These calculated values have been blurred a little, so none is exact.

This section concerns Ca on Al's site next to Hf on Al's site in wurtzite AlN (P63mc), whose lowest calculated energy vs. the NN pair (charge 0, separation 4.37 Å) in approximate r²SCAN is 0.07 eV.
If you need the valence band discontinuity ΔEv (positive if higher in GaP0.25Sb0.75) for the interface of GaPSb (75% Sb) with ZnSeTe (37.5% Te) grown on InP(110), approximate HSE06 + SOC gives 1.19 eV.
This section concerns an antimony-on-germanium substitution neighboring a vacant oxygen site in rutile GeO2, whose metastable E_CBM - E(2+/1+) in approximate HSE is 2.09 eV.
Based on approximate r2SCAN+rVV10 with HSE06 band edges, the conduction band discontinuity ΔEc (positive if higher in AgInSe2) for tetragonal AgInSe2(110) deposited on tetragonal Ba2CaWO6(112) is estimated at -0.82 eV.
If you need the E(2+/1+) - E_VBM for a lanthanum-on-hafnium substitution neighboring a vacant oxygen site in ordered Hf0.5Zr0.5O2 (Pc, atomically ordered alloy), approximate PBE0 gives about 0.64 eV.
For the In0.25Ga0.75N/GaN(0001) heterojunction, approximate HSE gives the conduction band discontinuity ΔEc (positive if higher in In0.25Ga0.75N) as about -0.56 eV.
We consider C on O's site next to S on O's site in monoclinic HfO2 (P21/c) (remark: the host may rearrange around C_O–S_O(+8); C_O–S_O(+8) may not be converged; C_O–S_O(+6) may not be converged; a level of C_O–S_O may be missing), for which the approximate HSE E_CBM - E(8+/6+) is 5.32 eV.
[approximate HSE] The E(1+/0) - E_VBM for a tungsten-on-zirconium substitution in monoclinic ZrO2 (P21/c) is 3.31 eV.
Approximate r²SCAN puts the upper bound for the barrier height of long-range 3-D migration for Ge migration by the interstitial mechanism in SiC (P63mc, 4H, charge 0) at 1.85 eV.
Approximate r2SCAN with HSE06 band edges puts the n-type barrier height for AlAs(110) with an Au3Cu overlayer (remark: this method failed its lab check) at about 1.57 eV.
The value we adopt for the approximate r²SCAN lowest calculated energy vs. the NN pair (charge +1, separation 4.54 Å) of Sn on Hf's site next to Ta on Hf's site in monoclinic HfO2 (P21/c) is about 0.2 eV.
The approximate r²SCAN lowest site segregation energy ΔE_seg for chlorine in titanium at 800 K is -0.3 eV.
Question: For Cr migration by the interstitial mechanism in InGaZnO4 (P2/m, ordered crystalline, charge +3, unpaired electrons: 3) (remark: r2SCAN's barrier changed by +0.41 eV from the smaller supercell to the larger, so it may not be converged in the cell's size), what is the energy barrier for migration along [0 1 0] in approximate HSE? Answer: 1.47 eV.
As for the interface of GaAs on Ge(110), the conduction band discontinuity ΔEc (positive if higher in GaAs) with approximate HSE comes out at about 0.01 eV.
Next is the rhombohedral NaInSe2(10-14)/tetragonal Pb2ZrTiO6(110) [perovskite (100)] interface, where approximate r2SCAN+rVV10 puts the work of separation at about 0.77 J/m².
Estimated E_seg (relative to bulk InP) for S incorporated on As or P sites at the In0.5Al0.5As/InP(001) heterojunction interface (1.43×10¹⁴ atoms/cm²) (approximate r²SCAN): 0.0 eV.
Within approximate r²SCAN, the energy barrier for migration along [1 2 -1] for sulfur diffusing interstitially in rhombohedral LaAlO3 (charge state +2) comes to 1.66 eV.
For reference, the approximate HSE pair binding energy (neutral pair from neutral constituents, energy released on pairing) for Be on Ga's site next to interstitial H in beta-Ga2O3 (C2/m) is 4.6 eV.
